Estimated by a model fitted to DFT

{"compound": "beta-Ga2O3", "system": "complex of N substituting for O and an O interstitial", "method": "ML-HSE06", "remark": "shallow levels aren't counted", "energy of the +4/+3 transition below the conduction band bottom [eV]": 3.63}
{"compound": "4H-SiC", "system": "Mg on C's site next to interstitial Na", "method": "surrogate HSE06", "energy released by the reaction Mg_C(+2) + Na_i(+1) → Mg_C–Na_i(+3) [eV]": -0.2}
{"compound": "cubic GaP", "system": "In on Ga's site next to Mg on Ga's site", "method": "ML-estimated HSE06", "defect-pair binding energy for In_Ga(0) + Mg_Ga(-1) → In_Ga–Mg_Ga(-1) [eV]": 0}
{"compound": "zircon, ZrSiO4", "system": "substitutional P on the Si site and one Sn atom in place of a host Si atom side by side", "method": "ML-predicted HSE06", "complex binding energy, P_Si(+1) + Sn_Si(0) → P_Si–Sn_Si(+1) [eV]": 0.08}
{"compound": "m-ZrO2", "system": "Mn at a site normally held by Zr paired with the Y_Zr substitutional defect at nearest-neighbour distance", "method": "surrogate HSE06", "remark": "shallow levels aren't counted", "energy of the -1/-2 transition below the conduction band bottom [eV]": 3.05}
{"compound": "crystalline InGaZnO4, with Ga and Zn ordered in rows", "system": "interstitial Cr in the first coordination shell of the In vacancy", "method": "surrogate HSE06", "binding energy for all-neutral constituents [eV]": 7.05}
{"compound": "silicon", "system": "1NN complex of O at a site normally held by Si with the Cl interstitial", "method": "surrogate HSE06", "pair binding energy (O_Si(-1) + Cl_i(0) → O_Si–Cl_i(-1)) [eV]": 2.63}
{"compound": "monoclinic HfO2", "system": "Se_O with a neighbouring V_O carrying total charge 0", "method": "ML-predicted r2SCAN", "migration barrier [eV]": 3.18}
{"compound": "α-alumina", "system": "pair made of a vanadium interstitial defect and a vacant aluminum site", "method": "ML-HSE06 hybrid DFT", "binding energy (positive if they attract) (v_Al(-3) + vanadium_i(0) → v_Al–vanadium_i(-3)) [eV]": 1.07}
{"compound": "sphalerite-type CdTe", "system": "1NN complex of C at an interstitial site with a single C interstitial", "method": "ML-predicted HSE06", "binding energy (positive if they attract) (C_i(0) + C_i(+2) → C_i–C_i(+2)) [eV]": 1.41}
{"compound": "hexagonal La2O3", "system": "S_O substitution beside a Be_La substitution", "method": "ML-HSE06", "pair binding energy (Be_La(-1) + S_O(+6) → Be_La–S_O(+5)) [eV]": 3.59}
{"compound": "rhombohedral LaAlO3", "system": "Ga_La-Zr_Al pair", "method": "ML-predicted HSE06", "remark": "shallow levels aren't counted", "thermodynamic charge transition level (+1/-1) from the valence band [eV]": 4.39}